{"compound": "PtZr3", "space_group": "P63/mmc, No. 194", "method": "ML-DFT-r2SCAN", "Fermi velocity v_F (rms) [×10⁵ m/s]": 2.69}
{"compound": "AlHfBO5(101) surface", "space_group": "C2/m, No. 12", "method": "ML-DFT-r2SCAN", "isotropic part of the surface stress tensor (positive for tension) [N/m]": 0.72}
{"compound": "Mg3RhIr12", "space_group": "P4/mmm, No. 123", "method": "ML-DFT-r2SCAN", "cohesive energy per atom with spin-orbit coupling (SOC) [eV atom⁻¹]": 5.60}
{"compound": "CdZnS2", "space_group": "Pmc21, No. 26", "system": "vanadium dopant on a zinc site, Δμ at the growth limit of lowest defect ΔH_f", "method": "ML-r2SCAN with HSE06 band edges", "remark": "further charges may be stable", "ΔE_f(q = -1) with the Fermi energy at the VBM [eV]": 4.55}